Estimates for ideal, clean interfaces

YbHg (111)/LaP (100) junction by surrogate r²SCAN+rVV10 (remark: this method failed a lab check: work of separation) -> work of separation per unit area 1.32 J m-2
ZnGa2Te4 (100)/PbZrO3 (001) junction by surrogate r²SCAN+rVV10 -> work of separation per unit area 0.38 J m-2
Ir3Si (101)/TmAu (110) junction by surrogate r²SCAN+rVV10 -> work of separation per unit area 3.93 J m-2
Pm-3m Ca3BiN(110) on P4/nmm ThOTe(001) by surrogate r²SCAN+rVV10 -> work of separation per unit area 0.6 J m-2
Gd2BiO2 (101)/KHoS2 (0001) junction by surrogate r²SCAN+rVV10 (remark: this method failed a lab check: work of separation) -> work of separation per unit area 0.96 J m-2
VSi2 (0001)–Zn (0001) interface by surrogate r²SCAN+rVV10 (remark: this method has passed no lab check, and failed one on pairs that react) -> interface separation energy 1.92 J m-2
Nb5Te4 (110)/TiGa3 (101) junction by surrogate r²SCAN+rVV10 -> work of separation per unit area 1.35 J m-2
Pd (110)/Cu2GeSe3 (010) junction by surrogate r²SCAN+rVV10 (remark: this method failed a lab check: work of separation) -> work of separation per unit area 2.49 J m-2
N-terminated Ta2N (0001)–Ca (001) interface by surrogate r²SCAN+rVV10 (remark: this method has passed no lab check, and failed one on pairs that react) -> interface separation energy 2.48 J m-2
NiGe (001)/Cu2HgSiS4 (110) junction by surrogate r²SCAN+rVV10 (remark: this method failed a lab check: work of separation) -> work of separation per unit area 0.88 J m-2
AlTi4N3 (0001)/YCuS2 (100) junction by surrogate r²SCAN+rVV10 (remark: this method failed a lab check: work of separation) -> work of separation per unit area 2.14 J m-2
Pb2ZrTiO6 (100) [perovskite (110)]/LaScO3 (001) junction by surrogate r²SCAN+rVV10 -> work of separation per unit area 3.17 J m-2
CaAg (010)/BaCu2S2 (101) junction by surrogate r²SCAN+rVV10 (remark: this method failed a lab check: work of separation) -> work of separation per unit area 1.2 J m-2
β-gallia-type Ga2O3 (100)–La (111) interface by surrogate r²SCAN+rVV10 (remark: this method failed a lab check: a work of adhesion's change between two substrates) -> interface separation energy 1.53 J m-2
Immm V3B4(001) on I-42d SiO2(001) by surrogate r²SCAN+rVV10 (remark: this method failed a lab check: work of separation) -> work of separation per unit area 2.32 J m-2
PtTe2 (0001)/NbRh3 (110) junction by surrogate r²SCAN+rVV10 -> work of separation per unit area 2.21 J m-2